Surrogate-model predictions

| compound | theory | remark | work of separation W_sep [J/m2] |
|---|---|---|---|
| Cu3Au(111) coating on FeB-structured TiB(210) | ML-estimated r2SCAN+rVV10 | this method has passed no lab check, and failed one on pairs that react | 3.49 |
| AlGaAs2(112) [zincblende (110)] deposited on hexagonal GaN(11-20) | ML-estimated r2SCAN+rVV10 | - | 1.34 |
| Cu(110) deposited on Lu(10-11) | ML-estimated r2SCAN+rVV10 | - | 3.46 |
| ThN(111) deposited on ZnO(0001)A | ML-estimated r2SCAN+rVV10 | this method failed a lab check: work of separation | 5.12 |
| NdZn(110) deposited on CuInSe2(101) | ML-estimated r2SCAN+rVV10 | this method failed a lab check: work of separation | 1.81 |
| P4/mmm FePt(001) on Pnma Co2Si(101) | ML-estimated r2SCAN+rVV10 | - | 4.67 |
| PtTe2(0001) deposited on MnPt(110) | ML-estimated r2SCAN+rVV10 | - | 1.69 |
| P42/m PdS(110) on P-43m Cu3VS4(110) | ML-estimated r2SCAN+rVV10 | - | 0.69 |
| Pm-3m YbPd(111) on Im-3m Cr(111) | ML-estimated r2SCAN+rVV10 | - | 2.82 |
| Ni3N(0001) deposited on NbRh3(111) | ML-estimated r2SCAN+rVV10 | - | 5.06 |
| CuAu(101) on YB-ended YB2(11−21) (aluminium diboride structure) | ML-estimated r2SCAN+rVV10 | this method has passed no lab check, and failed one on pairs that react | 2.51 |
| PtGe(101) deposited on TaAs2(20-1) | ML-estimated r2SCAN+rVV10 | - | 1.96 |
| VB(010) deposited on LuPO4(110) | ML-estimated r2SCAN+rVV10 | this method failed a lab check: work of separation | 1.41 |
| TiSe(10-10) deposited on LaMg3(110) | ML-estimated r2SCAN+rVV10 | - | 1.38 |
| BaZnF4(010) deposited on CuInSe2(101) | ML-estimated r2SCAN+rVV10 | - | 0.29 |
| SrGa4(101) deposited on MgSiAs2(100) | ML-estimated r2SCAN+rVV10 | this method failed a lab check: work of separation | 1.5 |